Surrogate-model predictions

* LaAlO3, +3 state of the interstitial Sc atom, rhombohedral: ML-r2SCAN migration barrier 1.6 eV
* A-type La2O3, potassium on the lanthanum site next to lithium on the lanthanum site: estimated HSE06 (remark: shallow levels aren't counted) -2/-4 level relative to the VBM 1.78 eV
* β-Ga2O3 (C2/m), Li in place of one Ga atom paired with Mo at a Ga site: ML-HSE06 binding energy (Fermi level at the conduction band's bottom) 0.11 eV
* tetragonal SrTiO3, La_Sr-Cr_i pair: ML-estimated HSE06 (remark: shallow levels aren't counted) ε(+3/+2) referenced to the valence band edge 2.08 eV
* diamond cubic Si, Au on the Si sublattice next to Zn at a site normally held by Si: ML-predicted HSE06 binding energy of the +1 complex 1.63 eV
* bulk 2H-WS2, interstitial Si atoms in the 0 charge state: surrogate r2SCAN activation energy for migration 0.96 eV
* α-GaN, P at a N site next to a C atom at an interstitial site: ML-estimated HSE06 binding energy (positive if they attract) (Fermi level at the conduction band's bottom) 0.36 eV
* bixbyite In2O3, interstitial potassium beside a carbon atom occupying an oxygen site: surrogate HSE06 binding energy for E_F pinned at the conduction band's bottom 0.07 eV
* 4H-SiC (P63mc), interstitial cobalt paired with interstitial fluorine: surrogate HSE06 (remark: shallow levels aren't counted) +2/+1 charge-state transition energy above the VBM 0.15 eV
* zinc-blende ZnTe, Te-site O with an adjacent Te vacancy in the 0 charge state: ML-r2SCAN migration enthalpy 2.02 eV
* α-quartz SiO2 (P3221), first-neighbour pair formed by the O monovacancy and Sc at a site normally held by Si: surrogate HSE06 energy gain upon Sc_Si(-1) + v_O(0) → Sc_Si–v_O(-1) 0.4 eV
* litharge-type SnO, interstitial Br atom in the -1 charge state: ML-HSE06 migration barrier 0.25 eV
* bixbyite Y2O3, 1NN complex of a single P atom replacing O with S on the O sublattice: ML-HSE06 (remark: shallow levels aren't counted) distance of the +3/+1 level below the conduction band 3.27 eV
* BN, +1 state of interstitially diffusing Cr, zinc-blende: surrogate r2SCAN migration energy 1.75 eV
* zincite (ZnO), Sn_Zn substitutional defect with Fe at a site normally held by Zn as its nearest neighbour: ML-HSE06 binding energy of the +3 complex -0.77 eV
* wurtzite AlN, Y substituting for Al paired with a Ni atom at an interstitial site: ML-estimated HSE06 reaction energy gain for Y_Al(0) + Ni_i(+2) → Y_Al–Ni_i(+2) 0.33 eV
* alpha-Al2O3 (R-3c), Sr on Al's site next to Ti on Al's site: estimated HSE06 (remark: shallow levels aren't counted) 0/-1 transition level relative to the CBM (downward) 3.41 eV
* monoclinic HfO2, Ni_Hf-Sc_Hf pair: estimated HSE06 binding energy of the complex formed via Ni_Hf(+1) + Sc_Hf(0) → Ni_Hf–Sc_Hf(+1) 0.53 eV
* MgO (Fm-3m), migration of interstitial Cr, rock-salt, charge +2: estimated r2SCAN long-range migration barrier 0.7 eV
* orthorhombic Si2N2O, F on O's site next to S on N's site: ML-estimated HSE06 stabilization energy of the pair in F_O(+1) + S_N(+1) → F_O–S_N(+2) -0.48 eV
* ZrO2, -5 state of Ga_Zr bound to a nearest-neighbour Zr vacancy, tetragonal: surrogate r2SCAN rate-limiting migration barrier 2.56 eV
* zircon-type ZrSiO4, substitutional Li on the Zr sublattice beside a Be atom occupying a Zr site: ML-HSE06 binding energy (positive if they attract) (between neutral defects) 1.42 eV
* HfZrO4 (Pc), substitutional B on the Zr site directly beside the S-on-O substitution, an ordered alloy: ML-HSE06 (remark: shallow levels aren't counted) transition level above valence band (+1/-1) 2.52 eV
* NiSi, Se on the Ni site paired with a Ni vacancy, orthorhombic: ML-predicted r2SCAN long-range migration barrier 2.34 eV